Learned estimates of DFT results:

Q: What does ML-PBEsol give for PtGa3Te in R-3m?
A: The ρ(300 K) is 33.2 μΩ cm.

Task: estimate the ML-r²SCAN result for Cs₂Li₃W₄O₁₆ in #160.
Answer: ρ(300 K) 98 μΩ cm

Task: estimate the ML-r²SCAN result for IrRh3B16Al4 in R3m.
Answer: ρ(300 K) 36.4 μΩ cm

Q: What does ML-r²SCAN give for CaZn in #221?
A: The ρ(300 K) is 12.0 μΩ cm.

Q: What does ML-r²SCAN give for Ta₃Ga₃C₂N in #162?
A: The ρ(300 K) is 34.6 μΩ cm.

Task: estimate the ML-r²SCAN result for ScTa₆Ru₅ in #123.
Answer: ρ(300 K) 53 μΩ cm

Task: estimate the ML-PBEsol result for YTaIn₃N₂ in #63.
Answer: ρ(300 K) 24.0 μΩ cm

Task: estimate the ML-r²SCAN result for ErTi₃Cr₃CoSi₅ in #123.
Answer: ρ(300 K) 81 μΩ cm

Task: estimate the ML-r²SCAN result for Cr₂Mn₃Al in #8.
Answer: ρ(300 K) 51 μΩ cm

Q: What does ML-r²SCAN give for Sr₃La₃Cu₄Pt₁₄ in #166?
A: The ρ(300 K) is 43.1 μΩ cm.

Task: estimate the ML-r²SCAN result for Ta₂WTcRh₂B₄ in #25.
Answer: ρ(300 K) 50 μΩ cm

Task: estimate the ML-r²SCAN result for Ta2V3CN3 in Pca21.
Answer: ρ(300 K) 45.0 μΩ cm

Q: What does ML-PBEsol give for Ni4AlSi3 in P213?
A: The ρ(300 K) is 34.3 μΩ cm.

Task: estimate the ML-PBEsol result for Sr5Zn11Ag7 in P6/mmm.
Answer: ρ(300 K) 30.1 μΩ cm

Task: estimate the ML-r²SCAN result for MnAuSb2 in Pm.
Answer: ρ(300 K) 23.2 μΩ cm

Q: What does ML-PBEsol + spin-orbit coupling give for Rh₂Si₂Se in #10?
A: The ρ(300 K) is 32.9 μΩ cm.

Task: estimate the ML-r²SCAN result for CaRuSi₃ in #107.
Answer: ρ(300 K) 34.2 μΩ cm

Task: estimate the ML-r²SCAN result for Hf₂Zn₂N in #2.
Answer: ρ(300 K) 36.9 μΩ cm

Q: What does ML-r²SCAN give for Ti6C3O2 in C2/m?
A: The ρ(300 K) is 31.7 μΩ cm.

Task: estimate the ML-r²SCAN result for GdSc₂Si₂ in #164.
Answer: ρ(300 K) 46.0 μΩ cm

Task: estimate the ML-r²SCAN result for YIrAs in #109.
Answer: ρ(300 K) 74 μΩ cm

Task: estimate the ML-r²SCAN result for TaMnSi in P-62m.
Answer: ρ(300 K) 98 μΩ cm

Task: estimate the ML-r²SCAN result for PdZnY in #12.
Answer: ρ(300 K) 30.5 μΩ cm

Q: What does ML-PBEsol give for Ba12SrAu7 in R-3?
A: The ρ(300 K) is 115 μΩ cm.